At the ML-r²SCAN level, Pd5Au6Sb (space group Immm) shows a permittivity at 633 nm (ε2) of 17.2.
At the ML-r²SCAN level, Ca2Mg3Ag (space group P63/mmc) shows a permittivity at 633 nm (ε2) of 6.7.